CMn₂Si₂Zn₂ [C2/m, no. 12]; ML-DFT (r2SCAN); elastic tensor component C13 53 GPa
Ba5Nb6ReO17 [P-6m2]; ML-DFT (r2SCAN); elastic tensor component C13 86 GPa
Ag₂Al₂CaSc [P3, no. 143]; ML-DFT (r2SCAN); elastic tensor component C13 39 GPa
KMnO₇RbV₂ [P4₂/mnm, no. 136]; ML-r²SCAN+U; elastic tensor component C13 25 GPa
Hf21TaAlGa16 [P1]; ML-DFT (r2SCAN); elastic tensor component C13 73 GPa
Nb3Ag8Rh16 [Cmmm]; ML-DFT (r2SCAN); elastic tensor component C13 157 GPa
LaO₃Rh [Pnma, no. 62]; ML-DFT (r2SCAN); elastic tensor component C13 160 GPa
B₂CaFe₃ [P6/mmm, no. 191]; ML-DFT (r2SCAN); elastic tensor component C13 88 GPa
TlGdHf2O8 [P4/nnc]; ML-DFT (r2SCAN); elastic tensor component C13 112 GPa
Ag₃CaSc₄ [R3̄m, no. 166]; ML-DFT (r2SCAN); elastic tensor component C13 40 GPa
AsNb₂Y [Cmcm, no. 63]; ML-DFT (r2SCAN); elastic tensor component C13 92 GPa
PdIr2Ga6 [P-3m1]; ML-DFT (r2SCAN); elastic tensor component C13 118 GPa
Mo₃Se₈Sr₂ [P1̄, no. 2]; ML-r²SCAN+U; elastic tensor component C13 28 GPa
CoRhSnZr [R3̄, no. 148]; ML-DFT (r2SCAN); elastic tensor component C13 119 GPa
Mn4CrIr3 [C2/c]; ML-DFT (r2SCAN); elastic tensor component C13 120 GPa
ZnH₁₆C₁₁S₇O₁₀ [C2/m, no. 12]; ML-r²SCAN+rVV10; elastic tensor component C13 10 GPa